Formula, Symmetry, Functional, Longitudinal sound speed [km/s]
Cr3 Fe13 Ge3 O26, I4_1md, ML-r2SCAN+U, 7.36
Sc3 Ta4, I4/mmm, ML-DFT (r2SCAN), 4.12